These calculated values have been blurred a little, so none is exact.

System: Mg migration by the vacancy mechanism in Co (P63/mmc, hcp, on Co's site, paired with a vacancy of Co); functional: approximate r2SCAN; 3D migration barrier: 1.51 eV.
The table lists the approximate r2SCAN pair binding energy ((In(Ga)–Zn(Ga))⁰ formed from In(Ga)⁰ + Zn(Ga)⁰, energy cost of separating the pair) for a Zn-for-Ga substitution adjacent to an In-for-Ga substitution in alpha-GaN as -0.19 eV.
The value we adopt for the approximate r2SCAN (Ansatz, unrelaxed, k points: 4) n-SBH change of the C-doped a-Ti₀.₅₀Si₀.₅₀/Si contact (sample 26, dopant on Si site 2 in plane 4, with 4 Si neighbors) is -0.12 eV.
Based on approximate r2SCAN, the 3D migration barrier for migration of the Zr interstitial in diamond-cubic Si (q=0, unpaired electrons: 2) (remark: At the lowest form or the saddle a carrier is only weakly bound, and spreads over much of the supercell) is estimated at 2.74 eV.
Turning to Ge in place of Al, Ga or In at the interface of In0.5Al0.5As on In0.5Ga0.5As(001) (1.44×10¹⁴ per cm²), the approximate r2SCAN E_seg (relative to bulk In₀.₅Al₀.₅As) amounts to about -0.1 eV.
With approximate HSE06, the pair binding energy (p-type limit, EF = Ev, energy cost of separating the pair) for a Be interstitial adjacent to a B-for-Ga substitution in wurtzite GaN is about 0.63 eV.
